formula & symmetry & system & functional & result \\
\hline
monoclinic Gd$_2$MoO$_6$ & P2/c & at T = 300 K & ML-r²SCAN & lattice contribution to thermal conductivity in the isotopically pure limit 3.6 W m-1 K-1 \\
tetragonal Ba$_4$SbPO & I4mm & - & ML-HSE06 & ε$_{inf}$ 7.23 \\
triclinic Er$_7$C$_2$NCl$_{12}$ & P$\bar{1}$ & - & ML-r2SCAN+rVV10 & conduction-band effective mass 4.9 mₑ \\
Li in Ag at 450 K & - & - & ML-r²SCAN & Gibbs energy of GB segregation -0.09 eV \\